Neural-network predictions

Calculations on a crystalline Pd₃Mo electrode on a-ZrO₂, with 4.5 O/nm² at the interface with ML-r²SCAN (remark: a learned potential made the glass) yield a work of separation W_sep without relaxation of 2.69 J/m^2.
Calculations on a LuTi electrode on a-HfO₂ with ML-r²SCAN (remark: a learned potential made the glass) yield a work of separation W_sep without relaxation of 4.09 J/m^2.
With ML-r²SCAN, we obtain for LuTa on amorphous HfSiO4 (remark: a learned potential made the glass) a work of separation W_sep without relaxation of 2.80 J/m^2.
Calculations on a PtMg electrode on a-ZrO₂ with ML-r²SCAN (remark: a learned potential made the glass) yield a work of separation W_sep without relaxation of 2.30 J/m^2.
Calculations on a crystalline Zn₃Al electrode on a-Al₂O₃ with ML-r²SCAN (remark: a learned potential made the glass) yield a work of separation W_sep without relaxation of 1.13 J/m^2.
Calculations on a crystalline TaWN₂ electrode on a-ZrO₂ with ML-r²SCAN (remark: a learned potential made the glass) yield a work of separation W_sep without relaxation of 1.37 J/m^2.
Calculations on a Bi₃Ca electrode on a-Al₂O₃ with ML-r²SCAN (remark: a learned potential made the glass) yield a work of separation W_sep without relaxation of 1.18 J/m^2.
With ML-r²SCAN, we obtain for a ScY electrode on a-Al₂O₃, with 7 O/nm² at the interface (remark: a learned potential made the glass) a work of separation W_sep without relaxation of 3.03 J/m^2.
Calculations on a Lu₃Si electrode on a-Al₂O₃ with ML-r²SCAN (remark: a learned potential made the glass) yield a work of separation W_sep without relaxation of 3.76 J/m^2.
Calculations on a W₃Ti electrode on a-Al₂O₃, with 4.5 O/nm² at the interface with ML-r²SCAN (remark: a learned potential made the glass) yield a work of separation W_sep without relaxation of 2.41 J/m^2.
With ML-r²SCAN, we obtain for an AgMg electrode on a-Al₂O₃ (remark: a learned potential made the glass) a work of separation W_sep without relaxation of 1.61 J/m^2.
With ML-r²SCAN, we obtain for Hf3Ru on amorphous HfO2 with 2 O/nm² between them (remark: a learned potential made the glass) a work of separation W_sep without relaxation of 3.82 J/m^2.
Calculations on a crystalline HfTl electrode on a-Al₂O₃ with ML-r²SCAN (remark: a learned potential made the glass) yield a work of separation W_sep without relaxation of 2.05 J/m^2.
Calculations on a Sb₃Au electrode on a-ZrO₂ with ML-r²SCAN (remark: a learned potential made the glass) yield a work of separation W_sep without relaxation of 0.34 J/m^2.
Calculations on a BaCu electrode on a-HfO₂ with ML-r²SCAN (remark: a learned potential made the glass) yield a work of separation W_sep without relaxation of 2.23 J/m^2.
Calculations on an In₃Ti electrode on a-Al₂O₃ with ML-r²SCAN (remark: a learned potential made the glass) yield a work of separation W_sep without relaxation of 0.63 J/m^2.
With ML-r²SCAN, we obtain for a largely disordered ScV electrode on a-HfO₂ (remark: a learned potential made the glass) a work of separation W_sep without relaxation of 4.41 J/m^2.
Calculations on a crystalline Zr₃Mo electrode on a-HfO₂ with ML-r²SCAN (remark: a learned potential made the glass) yield a work of separation W_sep without relaxation of 3.67 J/m^2.
With ML-r²SCAN, we obtain for a CaHf electrode on a-SiO₂ (remark: a learned potential made the glass) a work of separation W_sep without relaxation of 2.84 J/m^2.
Calculations on a largely disordered CdSc electrode on a-Al₂O₃ with ML-r²SCAN (remark: a learned potential made the glass) yield a work of separation W_sep without relaxation of 3.44 J/m^2.
Calculations on an IrRu electrode on a-Al₂O₃ with ML-r²SCAN (remark: a learned potential made the glass) yield a work of separation W_sep without relaxation of 1.62 J/m^2.
With ML-r²SCAN, we obtain for a SnTi electrode on a-HfO₂ (remark: a learned potential made the glass) a work of separation W_sep without relaxation of 1.52 J/m^2.
With ML-r²SCAN, we obtain for a NiPd electrode on a-HfO₂, with 2 O/nm² at the interface (remark: a learned potential made the glass) a work of separation W_sep without relaxation of 2.04 J/m^2.
With ML-r²SCAN, we obtain for crystalline Cr3Pt on amorphous HfO2 (remark: a learned potential made the glass) a work of separation W_sep without relaxation of 2.98 J/m^2.